Neural-network predictions (not first-principles results).

We ran ML-r2SCAN on BaCoGa4 (space group #51) and found that its E_f is -0.33 eV atom⁻¹.